ML-r²SCAN gives a film of Ti3Ca on a-HfO2 (remark: a learned potential made the glass; this method failed a lab check) an effective work function of 3.25 eV.
ML-r²SCAN predicts that the rhombohedral Ba2STe (10-14) surface (#166) has an ionization potential of 4.29 eV.
ML-r²SCAN predicts that tetragonal BiCMg2Y (#123) has a formation energy of -0.40 eV/atom.
ML-r²SCAN predicts that rhombohedral Ag2Fe5Sb3W5 (#146) has a predicted band gap of 0.00 eV.
ML-r²SCAN gives chalcopyrite-ordered AsGa2Sb (temperature: 300) a mean lattice thermal conductivity with one isotope of each element at 300 K by the Boltzmann equation in r2SCAN of 23.0 W/(m K).
ML-DFT-LDA predicts that the orthorhombic MoPd2 (011) surface (#71) has a work function of 5.22 eV.
ML-r²SCAN predicts that Mn3Nb7Si14B8 (P-1) has a resistivity at 300 K of 66 μΩ cm.
ML-r²SCAN+rVV10 with HSE06 band edges gives Pd(111) on Sc2O3(110) (bixbyite structure) an electron barrier of 2.98 eV.
ML-r²SCAN gives the ordered inverse spinel O4TiZn2 (111) surface (from the bulk band edges) an ionization potential of 6.35 eV.
ML-r²SCAN+rVV10 with HSE06 band edges predicts that Se on Te's site in InGa2Te3 (C2/m) (in the growth that favours it most) (remark: further charges may be stable) has a formation energy with Fermi level in mid gap of 0.02 eV.
ML-r²SCAN+rVV10 with HSE06 band edges predicts that P6_3/mmc Li3P(0001) deposited on Cmcm NaAlF4(010) has a valence offset (film less substrate) of 6.85 eV.
ML-r²SCAN+rVV10 with HSE06 band edges predicts that antimony incorporated on the lead sublattice in tetragonal OPb (#129) (at the allowed chemical potentials that minimize its formation energy) (remark: further charges may be stable) has a formation energy with Fermi level in mid gap of 0.17 eV.